Rough figures, taken from calculations and perturbed at random.

With approximate DFT-r2SCAN, the solute-vacancy binding energy (positive when binding is favorable) for Co migration by the vacancy mechanism in Ru (P63/mmc, hcp, on Ru's site, paired with a vacancy of Ru) is 0.14 eV.
Note on Pd migration by the vacancy mechanism in Ir (Fm-3m, fcc, on Ir's site, paired with a vacancy of Ir): solute-vacancy binding energy (positive when binding is favorable) with approximate DFT-r2SCAN is about 0.13 eV.
If approximate DFT-r2SCAN is used for diffusion of the Nb_Pt-Va_Pt complex in fcc Pt (remark: The lowest form has the vacancy as far from the guest as the definition allows, so they may repel, and be kept together only by the definition), the resulting solute-vacancy binding energy (positive when binding is favorable) is about 0.1 eV.
At the approximate DFT-r2SCAN level, the solute-vacancy binding energy (positive when binding is favorable) for diffusion of the W_Pt-Va_Pt complex in fcc Pt is 0.12 eV.
At the approximate DFT-r2SCAN level, the solute-vacancy binding energy (positive when binding is favorable) for diffusion of the In_Al-Va_Al complex in fcc Al is 0.2 eV.
This section concerns Co migration by the vacancy mechanism in Pt (Fm-3m, fcc, on Pt's site, paired with a vacancy of Pt) (remark: In r2SCAN the guest polarises the host, so that the supercell has 24 Bohr magnetons at the lowest form, and 20 at the saddle; The program warned of saddle_point at the lowest form or on the highest hop, so an electronic state may not be the lowest), whose solute-vacancy binding energy (positive when binding is favorable) in approximate DFT-r2SCAN is about 0.0 eV.
With exchange and correlation described by approximate DFT-r2SCAN, the solute-vacancy binding energy (positive when binding is favorable) for diffusion of the Ni_Mo-Va_Mo complex in bcc Mo is about 0.2 eV.
For the solute-vacancy binding energy (positive when binding is favorable) of diffusion of the Ga_Ag-Va_Ag complex in fcc Ag, approximate DFT-r2SCAN yields about 0.09 eV.
With the approximate DFT-r2SCAN functional, the solute-vacancy binding energy (positive when binding is favorable) for diffusion of the Pd_Au-Va_Au complex in fcc Au works out to 0.06 eV.
If you need the solute-vacancy binding energy (positive when binding is favorable) for diffusion of the Pd_Cu-Va_Cu complex in fcc Cu, approximate DFT-r2SCAN gives 0.00 eV.
In this work, the solute-vacancy binding energy (positive when binding is favorable) for diffusion of the Mo_Rh-Va_Rh complex in fcc Rh at the approximate DFT-r2SCAN level is 0.0 eV.
Applied to Zr migration by the vacancy mechanism in Au (Fm-3m, fcc, on Au's site, paired with a vacancy of Au), approximate DFT-r2SCAN gives the solute-vacancy binding energy (positive when binding is favorable) as 0.1 eV.
The approximate DFT-r2SCAN prediction for the solute-vacancy binding energy (positive when binding is favorable) of diffusion of the Cr_W-Va_W complex in bcc W (remark: The final single points moved r2SCAN's barrier by +0.25 eV, so it depends on the k-points, or on which electronic state a run finds) is 0.06 eV.
With exchange and correlation described by approximate DFT-r2SCAN, the solute-vacancy binding energy (positive when binding is favorable) for diffusion of the Pd_Rh-Va_Rh complex in fcc Rh is about 0.03 eV.
The predicted solute-vacancy binding energy (positive when binding is favorable) for diffusion of the Zn_Rh-Va_Rh complex in fcc Rh, using approximate DFT-r2SCAN, is about 0.02 eV.
For the solute-vacancy binding energy (positive when binding is favorable) for Al migration by the vacancy mechanism in Mo (Im-3m, bcc, on Mo's site, paired with a vacancy of Mo), the approximate DFT-r2SCAN value is about 0.0 eV.
